Rough figures, taken from calculations and perturbed at random

When the N-Sc pair (N_O–Sc_Zr) in monoclinic ZrO2 is calculated with approximate HSE (remark: the host may rearrange around N_O–Sc_Zr(+3)), the (+3/+2) thermodynamic transition level above the valence band edge is 2.04 eV.

We ran approximate HSE on the Ga-Zn pair (Ga_Al–Zn_Al) in corundum (Al2O3) (remark: some electrons of Ga_Al–Zn_Al(-3) may be the host's own) and found that its (-1/-3) thermodynamic transition level above the valence band edge is 8.17 eV.